Estimates, from a fitted model

Columns: ML-estimated band gap energy [electron volts]; ML-estimated volume modulus [GPa]
In0.798Ga0.042Te | 0.73 26.3
Cmcm AgCsHfSe3 | 1.37 31.5
NdV<sub>5</sub>Fe<sub>3</sub>InO<sub>20</sub> | 1.93 95
Na<sub>2</sub>MgSnS<sub>4</sub> | 2.85 30.6
CoTa1.75Nb0.25O6 | 3.02 204
Rb0.95Cs0.05H | 4.70 10.3
Sr2CrClO3 | 2.52 88
CaGeN<sub>2</sub> | 3.71 126
SrSnHgSe<sub>4</sub> | 2.06 32.4
O<sub>2</sub>Mo<sub>0.96</sub>W<sub>0.04</sub>Se | 1.44 30.5
TiCrO<sub>5</sub> | 1.91 40.5
Mn2P3I | 0.96 49.2
In<sub>2</sub>NiSe<sub>4</sub> | 0.97 36.0
La<sub>3</sub>AsO<sub>5</sub>Br<sub>2</sub> | 4.12 69
I-42d As<sub>2</sub>Mg<sub>0.2</sub>SiZn<sub>0.8</sub> | 1.81 73
CsYEuTe<sub>3</sub> | 1.77 23.3
Pnnm MgTa<sub>2</sub>S<sub>4</sub> | 1.15 103
Sn2SbS1.75Se0.25I3 | 1.58 20.1
Sr<sub>0.25</sub>Ba<sub>0.75</sub>O | 4.20 79
FeAg<sub>3</sub>B<sub>5</sub>O<sub>10</sub> | 2.78 114
Cmcm Si2CoO5 | 4.16 117
CsGdCdS<sub>3</sub> | 3.51 30.5
LiMgB<sub>14</sub> | 1.88 174
La<sub>0.78</sub>Y<sub>0.22</sub>H<sub>3</sub> | 2.08 68